Estimates from a network trained on simulations for real and hypothetical materials.

[ML-DFT-r2SCAN] MnTi7O16 (space group Immm), (010) surface: IP = 7.46 eV
[ML-r²SCAN+rVV10] amorphous Al63Mo37 oxide (remark: a learned potential made the glass): modulus of elasticity = 94 GPa
[ML-r²SCAN+rVV10] RhSbSe4 (space group P-1), temperature: 300: isotopically pure average lattice thermal conductivity at 300 K (r2SCAN, BTE) = 4.4 W/(m K)
[ML-r²SCAN+rVV10] CuMgCrTe₃ (space group Pmmm): estimated E_g = 0.00 eV
[ML-DFT-HSE06] Cd₂VO₃(PO₄) (space group Cm): estimated E_g = 4.42 eV
[ML-DFT-r2SCAN] Ca₅Zn₁₂AlSb₁₂ (0001) surface (space group P3̄1m): specific surface energy = 0.32 J/m²
[ML-r²SCAN+U] Mg₃Zn₃CuPd₄F₂₅ (space group Pc): average electron effective mass = 13.0 m_0
[ML-r²SCAN+rVV10] Zn₁₂GaAl₃Sb₈Sn₁₀ (100) surface (space group P2₁): specific surface energy = 0.66 J/m²
[ML-r²SCAN+rVV10] Sr₈Zn₄Te₃As₄Se₃ (space group Cc), neutral Te vacancy (VTe), μ_Te at the Te-rich limit: energy of formation = 4.04 eV
[ML-r²SCAN with HSE06 band edges] V3Rh on AlGaSb2(001) (remark: this method failed a lab check): n-SBH = 0.60 eV
[ML-HSE06 + SOC] junction between In₀.₉₃₇₅Ga₀.₀₆₂₅As and GaAs₀.₈₁₂₅P₀.₁₈₇₅, (001) orientation, at the in-plane lattice constant of GaAs (remark: this method failed a lab check): hole barrier from In₀.₉₃₇₅Ga₀.₀₆₂₅As into GaAs₀.₈₁₂₅P₀.₁₈₇₅ = 0.38 eV
[ML-r²SCAN+U] manganese tungstate (MnWO₄) (space group Cm), (041) surface, from the bulk band edges: IP = 6.38 eV
[ML-DFT-r2SCAN] Ru₃Cu (112) surface (space group I4/mmm): work function Φ = 5.00 eV
[ML-r²SCAN+rVV10] Nb₂CS₂/ML ZrS₃ contact: work per unit area to rigidly separate the interface = 0.29 J/m²
[ML-DFT-r2SCAN] Mn₂Ir₃Ag₃ (space group Pmmm): estimated E_g = 0.00 eV
[ML-RPBE] Ir₂VAl (110) surface (space group Fm3̄m): adsorption energy of atomic oxygen at the GGA-RPBE level = -0.85 eV